Surrogate-model predictions

Fm-3m HfB12(110) on Fd-3m YNi2(110); ML-estimated r²SCAN+rVV10; work of separation: 4.96 J/m²